Surrogate-model predictions

compound  method  remark  result
RuO₂(100) on top of TlCl(110)  ML-estimated r2SCAN+rVV10  this method failed a lab check: work of separation  interface separation energy 0.57 J/m^2
TiGe₂(111) on top of Ti₂O(0001)  ML-estimated r2SCAN+rVV10  -  interface separation energy 3.7 J/m^2
Pt₃Sn(111) on top of BaF₂(111) (fluorite structure)  ML-estimated r2SCAN+rVV10  this method failed a lab check: a work of adhesion's change between two substrates  work of interfacial separation per unit area 0.51 J/m^2
RbHoO₂(101̄4) on top of LiAlSi(110)  ML-estimated r2SCAN+rVV10  -  interface separation energy 0.71 J/m^2
NiAl(110) on top of Nb(100)  ML-estimated r2SCAN+rVV10  -  interface separation energy 3.47 J/m^2
PtSi(011) on top of Ru₂B₃(101̄2)  ML-estimated r2SCAN+rVV10  -  interface separation energy 3.17 J/m^2
Ir(100) on top of ThN(100)  ML-estimated r2SCAN+rVV10  -  interface separation energy 3.94 J/m^2
LiPb(112̄0) on top of Re(101̄1)  ML-estimated r2SCAN+rVV10  -  interface separation energy 2.45 J/m^2
NbB₂(101̄1) on top of PtAs₂(110)  ML-estimated r2SCAN+rVV10  this method failed a lab check: work of separation  interface separation energy 2.17 J/m^2
ZnSnSb₂(110) on top of AgAlTe₂(110)  ML-estimated r2SCAN+rVV10  -  interface separation energy 1 J/m^2
Li(110) on top of CaMoO₄(001) (scheelite structure)  ML-estimated r2SCAN+rVV10  this method failed a lab check: a work of adhesion's change between two substrates  work of interfacial separation per unit area 1.21 J/m^2
Re(101̄0) on top of BAsO₄(100)  ML-estimated r2SCAN+rVV10  this method failed a lab check: work of separation  interface separation energy 2.28 J/m^2